Surrogate-model predictions for known or invented materials (not calculations)

ML-r2SCAN+rVV10 gives Nb2AsTe2 (R-3m, rhombohedral) a minimum plasma energy ħω_p of 1.4 eV.
ML-r2SCAN+rVV10 gives Ca18Te10As3Pd9 (C2/m) a minimum plasma energy ħω_p of 0.5 eV.
ML-DFT-r2SCAN gives AuGa7Al4 (P-1, triclinic) a minimum plasma energy ħω_p of 6.8 eV.
ML-DFT-r2SCAN predicts that CaRhZnGa2 (I-4m2, tetragonal) has a minimum plasma energy ħω_p of 4.9 eV.